orthorhombic U(AsO$_4$)Cl (space group Cmcm) by ML-r2SCAN+U shifted to the HSE06 gap -> real part of the refractive index for E ∥ c at 589 nm 2.1
orthorhombic CsRb$_2$YHgTe$_8$ (space group Pmc2$_1$) by ML-r2SCAN+rVV10 shifted to the HSE06 gap -> real part of the refractive index for E ∥ c at 589 nm 3.6
orthorhombic InGdCuTe$_3$ (space group Cmcm) by ML-r2SCAN+rVV10 shifted to the HSE06 gap -> real part of the refractive index for E ∥ c at 589 nm 4.1
tetragonal Np$_2$O$_2$ClBr (space group P4mm) by ML-r2SCAN+rVV10 shifted to the HSE06 gap -> real part of the refractive index for E ∥ c at 589 nm 2.1